ML estimates (not simulated directly)

[ML-r2SCAN+rVV10 with HSE06 band edges] 1L-MoSSe (Se side down)/TaN(110) interface (remark: this method failed a lab check): electron barrier = 0.61 eV
[ML-r2SCAN+rVV10 with HSE06 band edges] 1L-WSSe (S side down)/PdBi2 interface (remark: this method failed a lab check): electron barrier = 0.26 eV
[ML-r2SCAN+rVV10 with HSE06 band edges] monolayer SnSe on TiS2 (remark: this method failed a lab check): electron barrier = 1.56 eV
[ML-r2SCAN+rVV10 with HSE06 band edges] 1L-ZrSe2/TaSe2 interface (remark: this method failed a lab check): electron barrier = 0.64 eV
[ML-r2SCAN+rVV10 with HSE06 band edges] 1L-arsenene/Ni(100) interface (remark: this method failed a lab check): electron barrier = 0.92 eV
[ML-r2SCAN+rVV10 with HSE06 band edges] 1L-PdSe2/As(01-12) interface (remark: this method failed a lab check): electron barrier = 0.88 eV
[ML-r2SCAN+rVV10 with HSE06 band edges] 1L-WSi2N4/Sc(0001) interface (remark: this method failed a lab check): electron barrier = 0.08 eV
[ML-r2SCAN+rVV10 with HSE06 band edges] monolayer WSSe (S side down) on Au(100) (remark: this method failed a lab check): electron barrier = 0.66 eV
[ML-r2SCAN+rVV10 with HSE06 band edges] 1L-MoS2/Hf(10-10) interface (remark: this method failed a lab check): electron barrier = 0.98 eV
[ML-r2SCAN+rVV10 with HSE06 band edges] 1L-HfS2/Ni(100) interface (remark: this method failed a lab check): electron barrier = 0.43 eV
[ML-r2SCAN+rVV10 with HSE06 band edges] 1L-WSSe (Se side down)/PdTe2 interface (remark: this method failed a lab check): electron barrier = 1.37 eV
[ML-r2SCAN+rVV10 with HSE06 band edges] 1L-GaSe/TiN(100) interface (remark: this method failed a lab check): electron barrier = 0.26 eV
[ML-r2SCAN+rVV10 with HSE06 band edges] 1L-MoS2/Bi(01-12) interface (remark: this method failed a lab check): electron barrier = 0.35 eV
[ML-r2SCAN+rVV10 with HSE06 band edges] 1L-antimonene/Cu(110) interface (remark: this method failed a lab check): electron barrier = 0.67 eV
[ML-r2SCAN+rVV10 with HSE06 band edges] monolayer α-In2Se3 (tetrahedral In down) on TiTe2 (remark: this method failed a lab check): electron barrier = 1.00 eV
[ML-r2SCAN+rVV10 with HSE06 band edges] monolayer WSSe (S side down) on Mo(111) (remark: this method failed a lab check): electron barrier = 0.65 eV
[ML-r2SCAN+rVV10 with HSE06 band edges] monolayer WSSe (Se side down) on Fe(100) (remark: this method failed a lab check): electron barrier = 0.63 eV
[ML-r2SCAN+rVV10 with HSE06 band edges] 1L-SnS/Al(111) interface (remark: this method failed a lab check): electron barrier = 0.84 eV
[ML-r2SCAN+rVV10 with HSE06 band edges] 1L-HfSe2/NiSi2(111) interface (remark: this method failed a lab check): electron barrier = 0.28 eV
[ML-r2SCAN+rVV10 with HSE06 band edges] monolayer GeS on TiSe2 (remark: this method failed a lab check): electron barrier = 2.06 eV
[ML-r2SCAN+rVV10 with HSE06 band edges] 1L-α-In2Se3 (octahedral In down)/Hf(10-10) interface (remark: this method failed a lab check): electron barrier = 0.12 eV
[ML-r2SCAN+rVV10 with HSE06 band edges] 1L-SnSe/IrO2(110) interface (remark: this method failed a lab check): electron barrier = 0.90 eV
[ML-r2SCAN+rVV10 with HSE06 band edges] 1L-WSSe (S side down)/Ta(110) interface (remark: this method failed a lab check): electron barrier = 0.69 eV
[ML-r2SCAN+rVV10 with HSE06 band edges] monolayer arsenene on Pt(110) (remark: this method failed a lab check): electron barrier = 0.88 eV